Output of a DFT surrogate for materials that may not exist (not calculations)

Formula, Symmetry, System, Method, Ionisation energy [eV]
ZnSO4(101), I-4, from the bulk band edges, ML-r²SCAN, 9.06
K3AsSe4(011), Pnma, from the bulk band edges, ML-r2SCAN+rVV10, 4.63
strontium lanthanum tantalum oxide Sr2LaTaO6, Fm-3m, "(111) facet, from the bulk band edges", ML-HSE, 3.72
K2Al2TlInGe2Te8(001), P21/m, from the bulk band edges, ML-HSE, 4.49
AlPO4, C2221, "(110) surface, from the bulk band edges", ML-HSE, 10.18
Ba3Ca3B4O12, Cc, "(010) surface, from the bulk band edges", ML-HSE, 5.71
BaSb2Te4, I41/amd, "(001) surface, from the bulk band edges", ML-HSE, 5.16
lithium magnesium zirconium nitride Li9MgZrN5, I41/amd, "(001) facet, from the bulk band edges", ML-HSE, 3.65
SrRuV2O8, P-3m1, "(01-11) surface, from the bulk band edges", ML-HSE, 7.00
SrTe2F10(100), C2/c, from the bulk band edges, ML-HSE, 8.66
SrB2TeSe2S7, P1, "(10-1) surface, from the bulk band edges", ML-HSE, 6.19
strontium bismuth oxide Sr3BiO5, P1, "(010) facet, from the bulk band edges", ML-HSE, 3.80
Ba2Sr(BO3)2(100), C2/m, from the bulk band edges, ML-HSE, 5.61
Bi2ZnTiMoO9(11-1), C2, from the bulk band edges, ML-r²SCAN, 6.77
Bi4Sb2Se3(10-13), P-3m1, from the bulk band edges, ML-r²SCAN, 4.72
LiAsO2(10-14), R-3m, from the bulk band edges, ML-r2SCAN+U, 5.50